Estimates only: a machine-learned model predicted what each named method would give, and no value below is a calculation or measurement. Some random noise has been added.

For H at the As position neighboring Si at the As position in CuAu-type In0.5Ga0.5As (chemically ordered alloy), the ML-estimated HSE06 pair binding energy for neutral defects (positive means attraction) is 0.9 eV.
[ML-estimated r²SCAN] The impurity-modified work of separation for the interface between Pt (001) and WO3 (001) containing sulfur at a dose of 9.2e14 cm^-2 (remark: not checked against measurements) is 0.1 J m⁻².
Evaluating the binding energy (positive if they attract) (between neutral defects) for a pair made of aluminum at the silicon position and chromium in an interstitial position in zinc-blende SiGe (long-range-ordered alloy) with ML-estimated HSE06 gives 1.42 eV.
Estimated pair binding strength (energy by which the neutral pair lies below its separate neutral constituents) for a complex of substitutional selenium on the S site and an extra boron atom on the monolayer at nearest-neighbour separation in ML MoS2 (ML-estimated HSE06): 0.77 eV.
The predicted relaxed separation energy per unit area for Ru (0001) bonded to SrO (110) with 7.1 silicon atoms per square nanometre in between (remark: not checked against measurements), using ML-estimated r²SCAN, is 2.1 J m⁻².
Method: ML-estimated r²SCAN; property: segregation energy (dopant energy at the best interface site minus that inside the semiconductor); structure: the N_i defect at the interface of Os on Si (100) (remark: an idealized interface); value: about -2.26 eV.
Within ML-estimated HSE06, the interstitial-to-cluster binding energy for one sulfur atom in an interstitial position added to a monovacancy with three Sn substituted in its first shell in diamond cubic Si (Fd$\bar{3}$m, No. 227) (remark: all defects neutral) comes to about 3.8 eV.
